compound, space group, method, result
KYAgSbS4, "P2/m, No. 10", ML-r2SCAN+rVV10, hole mass 0.72 m_0
SrSiAs2F14, "C2/c, No. 15", ML-DFT (r2SCAN), hole mass 13.7 m_0
CuBe2BS4, "I-4, No. 82", ML-r2SCAN+rVV10, hole mass 1.01 m_0
NaNi3(PO4)(P2O7), "P21/c, No. 14", ML-r2SCAN+U, hole mass 10.7 m_0
Lu3Y13O24, "I4/mmm, No. 139", ML-DFT (r2SCAN), hole mass 3.4 m_0
Ba3SnMo4O16, "C2, No. 5", ML-DFT (r2SCAN), hole mass 8.5 m_0
HfOs(PO4)2(SO4), "Cc, No. 9", ML-DFT (r2SCAN), hole mass 6.4 m_0
Cu5(NH3)4(GeN)6, P21/c, ML-r2SCAN+rVV10, hole mass 3.6 m_0
Li5Nb4SbF30, "P3, No. 143", ML-r2SCAN+rVV10, hole mass 42 m_0
BSF7, "R3m, No. 160", "ML-r2SCAN+rVV10, averaged at 300 K", average hole effective mass 14.8 m_0
C8H10Nd2O2, P21, ML-r2SCAN+rVV10, hole mass 2.94 m_0
Ba6Nb2O11, "P1, No. 1", ML-DFT (r2SCAN), hole mass 10.3 m_0
NbAsH2O2F4, "Pbca, No. 61", ML-r2SCAN+rVV10, hole mass 6.4 m_0
Cs3InF6, R-3, ML-DFT (r2SCAN), hole mass 19.8 m_0
YGa3N4, "P3m1, No. 156", ML-DFT (r2SCAN), hole mass 2.17 m_0
CsYMg6PdF17, "R-3, No. 148", ML-DFT (r2SCAN), hole mass 39 m_0
Rb2BaNd2O7, "I4/mmm, No. 139", ML-DFT (r2SCAN), hole mass 3.20 m_0
Na2HgPb2F8, "Pc, No. 7", ML-r2SCAN+rVV10, hole mass 4.5 m_0
NaPtAsSeS, "P21, No. 4", ML-DFT (r2SCAN), hole mass 1.24 m_0
SrTiSiO5, "C2/c, No. 15", ML-DFT (r2SCAN), hole mass 2.91 m_0
Ba2CaCr2O6, "I4/mmm, No. 139", ML-DFT (r2SCAN), hole mass 3.3 m_0
C15H9Cl2NO3, P-1, ML-r2SCAN+rVV10, hole mass 8.3 m_0
Cs4Mg3F10, Cmce, ML-r2SCAN+U, hole mass 18.1 m_0
TlP2S3, P-3m1, ML-DFT (r2SCAN), hole mass 1.05 m_0